The numbers that follow are not calculations or measurements: all are machine-learned estimates of what the specified method would give. Some random noise has been added.

In this work, the binding energy (cost of moving the two defects far apart, all species neutral) for Sb substituting for S in the first coordination shell of an added Ni atom on top of the layer in monolayer WS2 at the ML-HSE06 level is about 1.8 eV.
Evaluating the binding energy (drop in energy from two distant neutral defects to one neutral pair) for the Ta adatom as a nearest neighbour of substitutional Zn on the Mo site in monolayer MoSe2 with ML-HSE06 gives about 2.92 eV.
For bixbyite In2O3 containing the Ni interstitial and the Pt-on-In substitution as nearest neighbours (remark: all defects neutral), the pairwise binding energy at the ML-HSE06 level of theory is 0.55 eV.
This section concerns the N interstitial as a nearest neighbour of the Ti_i defect in zinc-blende ZnSe, whose binding energy (cost of moving the two defects far apart, all species neutral) in ML-HSE06 is 4.8 eV.
In ML-HSE06, the binding energy (energy released when two neutral defects form a neutral pair) associated with H occupying one C site next to the Cu_i defect in SiC (P63mc) is about 4.1 eV.
Evaluating the defect-defect binding energy for an extra vanadium atom between lattice sites as a nearest neighbour of an extra Zn atom between lattice sites in anatase TiO2 (remark: all defects neutral) with ML-HSE06 gives -0.11 eV.
Within ML-HSE06, the defect binding energy (pair and separate parts all uncharged, positive means bound) for Ni on the Cd sublattice and an extra Ru atom between lattice sites side by side in CdTe comes to 1.40 eV.
For the pair binding strength (energy by which the neutral pair lies below its separate neutral constituents) of the 1NN complex of the Ti interstitial with C on the N sublattice in Si3N4 (P63/m), ML-HSE06 yields 4.21 eV.
At the ML-HSE06 level, the pair dissociation energy (energy needed to split the neutral pair into isolated neutral defects) for a defect pair in Al2O3 (C2/m) with Sb at a site normally held by O next to the Zr_i defect is about 3.77 eV.
What does ML-HSE06 give for the complex binding energy (sum of the two neutral formation energies minus that of the neutral pair) of a pair of adjacent defects in In2O3 comprising C on the O sublattice and Hf at an interstitial site? 3.48 eV.
Next is the Si-on-O substitution next to an interstitial Sc atom in crystalline InGaZnO4, with Ga and Zn ordered in rows, where ML-HSE06 puts the binding energy (energy released when two neutral defects form a neutral pair) at 1.0 eV.
With exchange and correlation described by ML-HSE06, the pair stabilization energy (energy saved by combining two neutral defects into a neutral complex) for the first-neighbour pair formed by O on the F sublattice and the In_Ca substitutional defect in CaF2 is about 5.4 eV.
The entry for the C_O substitutional defect and a single Na atom replacing La side by side in rhombohedral LaAlO3 records the ML-HSE06 pair binding energy (energy of the isolated neutral defects minus that of the neutral pair) as 0.5 eV.
